Machine-learning estimates, not calculations

We ran estimated r²SCAN+rVV10 on a film of LuPd(100) on PtS(101) (remark: this method failed a lab check: work of separation) and found that its work of separation is 3.8 J/m².
We ran estimated r²SCAN+rVV10 on P63/mmc Hf(0001) on P-3m1 Ag2F(10-10) and found that its work of separation is 4.17 J/m².
When Fm-3m TbAs(100) on P-3m1 TiS2(0001) is calculated with estimated r²SCAN+rVV10 (remark: this method failed a lab check: work of separation), the work of separation is 0.83 J/m².
When a film of PbBi₂S₄(001) on Ba₂MgWO₆(110) is calculated with estimated r²SCAN+rVV10, the work of separation is 0.5 J/m².